Estimated by a model fitted to DFT

Within ML-predicted r2SCAN+rVV10, the hexagonal YGa2(10-11)/B2 VTc(110) interface is found to have a work of separation (WoS) of 3.4 J/m².
Within ML-predicted r2SCAN+rVV10, P6422 TaSi2(0001) on Pm-3m ZrRu(111) is found to have a work of separation (WoS) of 4.8 J/m².
Within ML-predicted r2SCAN+rVV10, the half-Heusler HoAuSn(110)/cubic RuSi(110) interface is found to have a work of separation (WoS) of 3.1 J/m².
Zn(0001) on SnO2(110) (rutile structure) was studied in ML-predicted r2SCAN+rVV10 (remark: this method failed a lab check: a work of adhesion's change between two substrates), where its interfacial cleavage energy equals 1.2 J/m².
the α-Mg3Sb2(10-11)/hexagonal BN(0001) interface was studied in ML-predicted r2SCAN+rVV10, where its work of separation (WoS) equals 0.3 J/m².
Within ML-predicted r2SCAN+rVV10, the tetragonal CuGaS2(110)/hexagonal ScAl3C3(10-12) interface is found to have a work of separation (WoS) of 1.6 J/m².
the pyrite-type PdSb2(110)/trigonal BeF2(10-11) interface was studied in ML-predicted r2SCAN+rVV10 (remark: this method failed a lab check: work of separation), where its work of separation (WoS) equals 0.5 J/m².
the orthorhombic Mo2C(111)/tetragonal NiF2(100) interface was studied in ML-predicted r2SCAN+rVV10 (remark: this method failed a lab check: work of separation), where its work of separation (WoS) equals 1 J/m².
Within ML-predicted r2SCAN+rVV10, I4/mmm Gd2BiO2(101) on I4/mmm TiGa3(112) is found to have a work of separation (WoS) of 1.4 J/m².
Within ML-predicted r2SCAN+rVV10, a film of Al3Sc(111) on ReB2(11−20) (rhenium diboride structure) (remark: this method has passed no lab check, and failed one on pairs that react) is found to have an interfacial cleavage energy of 3.9 J/m².
Within ML-predicted r2SCAN+rVV10, the cubic YbHg(110)/rhombohedral Ca2PI(0001) interface (remark: this method failed a lab check: work of separation) is found to have a work of separation (WoS) of 0.4 J/m².
R-3m CuInO2(01-12) on P63/m Si3N4(11-20) was studied in ML-predicted r2SCAN+rVV10, where its work of separation (WoS) equals 1.5 J/m².
Within ML-predicted r2SCAN+rVV10, a film of Pt(001) on Si2N2O(010) (sinoite structure) (remark: this method failed its lab check) is found to have an interfacial cleavage energy of 2.3 J/m².
Within ML-predicted r2SCAN+rVV10, the rhombohedral PdCoO2(0001)/cubic HfRu(111) interface is found to have a work of separation (WoS) of 4.9 J/m².
Within ML-predicted r2SCAN+rVV10, the orthorhombic Sb2S3(100)/tetragonal Ba2PbO4(110) interface is found to have a work of separation (WoS) of 0.5 J/m².
Within ML-predicted r2SCAN+rVV10, Pm-3m TbMg(100) on I41/amd MoB(001) is found to have a work of separation (WoS) of 3.4 J/m².
Within ML-predicted r2SCAN+rVV10, the antiperovskite Na3OCl(100)/orthorhombic RuAs2(101) interface is found to have a work of separation (WoS) of 1.4 J/m².
Pm-3n W(111) on Fm-3m Cu(110) was studied in ML-predicted r2SCAN+rVV10, where its work of separation (WoS) equals 4.8 J/m².
TiAl(101) on ZnO(10−10) (wurtzite structure) was studied in ML-predicted r2SCAN+rVV10 (remark: this method failed a lab check: a work of adhesion's change between two substrates), where its interfacial cleavage energy equals 2.4 J/m².
Within ML-predicted r2SCAN+rVV10, the fcc Ag(100)/monoclinic BeP2(110) interface (remark: this method failed a lab check: work of separation) is found to have a work of separation (WoS) of 1.1 J/m².
Within ML-predicted r2SCAN+rVV10, the tetragonal CuAl2(101)/cubic CaO(100) interface (remark: this method failed a lab check: work of separation) is found to have a work of separation (WoS) of 0.9 J/m².
Im-3m Mo(110) on P4/nmm PaAs2(001) was studied in ML-predicted r2SCAN+rVV10, where its work of separation (WoS) equals 3.1 J/m².
the orthorhombic RuB2(001)/fcc Ac(111) interface was studied in ML-predicted r2SCAN+rVV10, where its work of separation (WoS) equals 3.2 J/m².
Within ML-predicted r2SCAN+rVV10, the CsCl-type PrCd(100)/cubic Mo3Si(100) interface is found to have a work of separation (WoS) of 3.2 J/m².
Within ML-predicted r2SCAN+rVV10, the tetragonal PbClF(001)/cubic MgAl2O4(100) interface is found to have a work of separation (WoS) of 1 J/m².
the orthorhombic Ti3B4(001)/fcc Au(110) interface was studied in ML-predicted r2SCAN+rVV10, where its work of separation (WoS) equals 3.5 J/m².
R-3m RbErO2(10-14) on I41/a SrWO4(112) was studied in ML-predicted r2SCAN+rVV10, where its work of separation (WoS) equals 0.9 J/m².
Within ML-predicted r2SCAN+rVV10, the orthorhombic MoP2(111)/hexagonal La(0001) interface is found to have a work of separation (WoS) of 2.9 J/m².
Within ML-predicted r2SCAN+rVV10, the orthorhombic CaZrO3(001)/cubic Si(100) interface is found to have a work of separation (WoS) of 1.6 J/m².
the fcc Ag(100)/cubic LaZn(111) interface was studied in ML-predicted r2SCAN+rVV10, where its work of separation (WoS) equals 2 J/m².
Within ML-predicted r2SCAN+rVV10, Re(0001) on KBr(110) (rock salt structure) (remark: this method failed a lab check: a work of adhesion's change between two substrates) is found to have an interfacial cleavage energy of 0.5 J/m².
Within ML-predicted r2SCAN+rVV10, the trigonal Sb2Te(0001)/hcp Os(0001) interface is found to have a work of separation (WoS) of 2 J/m².